Estimated by a model fitted to DFT

{"formula": "rutile-type RuO₂(110)/cubic ZrB₁₂(111) junction", "xc": "surrogate r2SCAN+rVV10", "work of separation [J/m2]": 3.01}
{"formula": "Fd-3m ZnAl2O4(110) on Pa-3 PtP2(110)", "xc": "surrogate r2SCAN+rVV10", "work of separation [J/m2]": 1.49}
{"formula": "rhombohedral RbLaO₂(101̄4)/orthorhombic SrBi₂Ta₂O₉(100) junction", "xc": "surrogate r2SCAN+rVV10", "work of separation [J/m2]": 1.4}
{"formula": "tetragonal YSi₂(001)/tetragonal ThOSe(001) junction", "xc": "surrogate r2SCAN+rVV10", "remark": "this method failed a lab check: work of separation", "work of separation [J/m2]": 0.83}
{"formula": "Pm-3m FeCo(110) on Pna21 ZnCl2(100)", "xc": "surrogate r2SCAN+rVV10", "remark": "this method failed a lab check: work of separation", "work of separation [J/m2]": 1.09}
{"formula": "tetragonal Pd₄S(100)/rhombohedral Sb(0001) junction", "xc": "surrogate r2SCAN+rVV10", "work of separation [J/m2]": 2}
{"formula": "Ti(0001) on NaCl(110) (rock salt structure)", "xc": "surrogate r2SCAN+rVV10", "remark": "this method failed a lab check: a work of adhesion's change between two substrates", "work of separation [J/m2]": 0.87}
{"formula": "rhombohedral Sb₂Te₃(0001)/rhombohedral AlF₃(101̄1) junction", "xc": "surrogate r2SCAN+rVV10", "work of separation [J/m2]": 0.21}
{"formula": "tetragonal BaS₃(001)/hexagonal CaIn₂P₂(0001) junction", "xc": "surrogate r2SCAN+rVV10", "work of separation [J/m2]": 1.14}
{"formula": "orthorhombic HfSi₂(001)/M-GdNbO₄(010) junction", "xc": "surrogate r2SCAN+rVV10", "remark": "this method failed a lab check: work of separation", "work of separation [J/m2]": 1.28}
{"formula": "hexagonal Mg(101̄0)/hexagonal Ti(101̄1) junction", "xc": "surrogate r2SCAN+rVV10", "work of separation [J/m2]": 2.57}
{"formula": "Imma MgB7(001) on R-3m NiCl2(0001)", "xc": "surrogate r2SCAN+rVV10", "work of separation [J/m2]": 0.39}
{"formula": "TiSi₂(010) (Fddd)/tetragonal Ti₅Se₄(110) junction", "xc": "surrogate r2SCAN+rVV10", "work of separation [J/m2]": 1.37}
{"formula": "orthorhombic Hf₃AlN(010)/tetragonal HgCdTe₂(100) [zincblende (110)] junction", "xc": "surrogate r2SCAN+rVV10", "remark": "this method failed a lab check: work of separation", "work of separation [J/m2]": 2.49}
{"formula": "Ti(0001) on Y2Si2O7(110) (thortveitite structure)", "xc": "surrogate r2SCAN+rVV10", "remark": "this method failed a lab check: a work of adhesion's change between two substrates", "work of separation [J/m2]": 1.86}
{"formula": "hexagonal Zr₅Al₃C(0001)/rhombohedral PdCoO₂(0001) junction", "xc": "surrogate r2SCAN+rVV10", "work of separation [J/m2]": 5.4}
{"formula": "P21/m Zn3Mo2O9(10-2) on Ibam Ba2ZnSb2(010)", "xc": "surrogate r2SCAN+rVV10", "work of separation [J/m2]": 0.86}
{"formula": "Ni(001) on Ti5Si3(10−10) (Mn5Si3 structure)", "xc": "surrogate r2SCAN+rVV10", "remark": "this method has passed no lab check, and failed one on pairs that react", "work of separation [J/m2]": 5.2}
{"formula": "orthorhombic perovskite BaTiO₃(010)/cubic LiBr(100) junction", "xc": "surrogate r2SCAN+rVV10", "work of separation [J/m2]": 0.63}
{"formula": "tetragonal Ba₃In₂O₆(001)/B3 AlSb(100) junction", "xc": "surrogate r2SCAN+rVV10", "work of separation [J/m2]": 1.6}
{"formula": "cubic LiZn(100)/cubic RuAl(100) junction", "xc": "surrogate r2SCAN+rVV10", "work of separation [J/m2]": 4.31}
{"formula": "tetragonal Zr₉S₂(001)/A15 W(100) junction", "xc": "surrogate r2SCAN+rVV10", "work of separation [J/m2]": 4.91}
{"formula": "orthorhombic YSi(001)/CrB-type TaB(010) junction", "xc": "surrogate r2SCAN+rVV10", "work of separation [J/m2]": 3.27}
{"formula": "body-centered cubic W(110)/cubic SiGe(110) junction", "xc": "surrogate r2SCAN+rVV10", "remark": "this method failed a lab check: work of separation", "work of separation [J/m2]": 3.85}